Estimates for ideal, clean interfaces

Calculations on P63/mcm Nb5N6(0001) on P42/mnm TiO2(101) with ML-r²SCAN+rVV10 (remark: this method failed a lab check: work of separation) yield a W_sep of 2.46 J/m².
With ML-r²SCAN+rVV10, we obtain for the MgCu2-type YPt2(100)/chalcopyrite CuInTe2(001) interface (remark: this method failed a lab check: work of separation) a W_sep of 2.34 J/m².
With ML-r²SCAN+rVV10, we obtain for the CsCl-type YAg(110)/hexagonal close-packed Lu(10-11) interface a W_sep of 2.24 J/m².
Calculations on the zircon-type ThSiO4(100)/orthorhombic Y3TaO7(110) interface with ML-r²SCAN+rVV10 yield a W_sep of 1.95 J/m².
With ML-r²SCAN+rVV10, we obtain for the face-centered cubic Al(110)/monoclinic LuNbO4(22-1) interface (remark: this method failed a lab check: work of separation) a W_sep of 1.01 J/m².
Calculations on Fm-3m Ni(111) on I4/mcm Mo5Ge3(110) with ML-r²SCAN+rVV10 yield a W_sep of 3.91 J/m².
With ML-r²SCAN+rVV10, we obtain for the antiferroelectric PbZrO3(001)/sulvanite-type Cu3TaTe4(100) interface a W_sep of 0.86 J/m².
Calculations on the face-centered cubic Pd(110)/monoclinic Cu2GeSe3(010) interface with ML-r²SCAN+rVV10 (remark: this method failed a lab check: work of separation) yield a W_sep of 2.49 J/m².
Calculations on the body-centered cubic Mo(110)/orthorhombic GaO2H(100) interface with ML-r²SCAN+rVV10 (remark: this method failed a lab check: work of separation) yield a W_sep of 1.38 J/m².
With ML-r²SCAN+rVV10, we obtain for the rhombohedral Y2C(10-14)/rhombohedral Bi(01-12) interface a W_sep of 1.52 J/m².
With ML-r²SCAN+rVV10, we obtain for Cmcm CaAg(010) on Pnma Co2Si(001) a W_sep of 2.28 J/m².
Calculations on Im-3m Fe(111) on Pnma Co2Si(001) with ML-r²SCAN+rVV10 yield a W_sep of 4.92 J/m².
With ML-r²SCAN+rVV10, we obtain for Im-3m Li(110) on Fd-3m LaRh2(111) a W_sep of 1.75 J/m².
With ML-r²SCAN+rVV10, we obtain for the trigonal IrGe4(10-11)/tetragonal PdHg(101) interface a W_sep of 1.85 J/m².
With ML-r²SCAN+rVV10, we obtain for the monoclinic BiSe2(100)/tetragonal SnF4(001) interface a W_sep of 0.23 J/m².
Calculations on the A15 Nb3Te(111)/CsCl-type HoMg(100) interface with ML-r²SCAN+rVV10 yield a W_sep of 2.91 J/m².
Calculations on F-43m GaN(110) on Pa-3 RuTe2(100) with ML-r²SCAN+rVV10 yield a W_sep of 0.79 J/m².
With ML-r²SCAN+rVV10, we obtain for P-6m2 MoC(10-10) on Pnma SrCaGe(100) (remark: this method failed a lab check: work of separation) a W_sep of 1.43 J/m².
With ML-r²SCAN+rVV10, we obtain for the trigonal SrMg2Sb2(0001)/rhombohedral RbLaO2(0001) interface a W_sep of 0.24 J/m².
With ML-r²SCAN+rVV10, we obtain for Ta-terminated tungsten carbide-structured TaN(10−11) with a K(110) overlayer (remark: this method has passed no lab check, and failed one on pairs that react) a W_sep of 0.95 J/m².
With ML-r²SCAN+rVV10, we obtain for Au(111) on LiGaO2(010) (β-NaFeO2 structure) (remark: this method failed a lab check: a work of adhesion's change between two substrates) a W_sep of 0.85 J/m².
With ML-r²SCAN+rVV10, we obtain for the 3C-Ag(111)/rhombohedral Al4C3(0001) interface (remark: this method failed a lab check: work of separation) a W_sep of 1.07 J/m².
With ML-r²SCAN+rVV10, we obtain for the tetragonal NbP(001)/TiSi2(010) (Cmcm) interface a W_sep of 4.14 J/m².
Calculations on the cubic Ni3Ge(100)/tetragonal PbTiO3(100) interface with ML-r²SCAN+rVV10 (remark: this method failed a lab check: work of separation) yield a W_sep of 2.48 J/m².
Calculations on the cubic LiZn(100)/sodalite-type Ca4Al6O13(100) interface with ML-r²SCAN+rVV10 (remark: this method failed a lab check: work of separation) yield a W_sep of 1.19 J/m².
Calculations on the rhombohedral NiS(02-21)/cubic Cu3TaS4(110) interface with ML-r²SCAN+rVV10 (remark: this method failed a lab check: work of separation) yield a W_sep of 0.7 J/m².
With ML-r²SCAN+rVV10, we obtain for the cubic LaTe(100)/cubic TaIr3(100) interface a W_sep of 2.75 J/m².
Calculations on the orthorhombic Y3Ge4(001)/orthorhombic CdP2(100) interface with ML-r²SCAN+rVV10 (remark: this method failed a lab check: work of separation) yield a W_sep of 1.42 J/m².
With ML-r²SCAN+rVV10, we obtain for Pm-3m HoTl(110) on Fm-3m LiCl(100) (remark: this method failed a lab check: work of separation) a W_sep of 0.51 J/m².
Calculations on Fm-3m Ir2P(110) on Fm-3m Tl2PtCl6(110) with ML-r²SCAN+rVV10 (remark: this method failed a lab check: work of separation) yield a W_sep of 0.74 J/m².
With ML-r²SCAN+rVV10, we obtain for the cubic PdCu3(111)/trigonal BeF2(10-10) interface (remark: this method failed a lab check: work of separation) a W_sep of 0.55 J/m².
Calculations on the bcc Cr(100)/AlB2-type ThNi2(10-11) interface with ML-r²SCAN+rVV10 yield a W_sep of 2.98 J/m².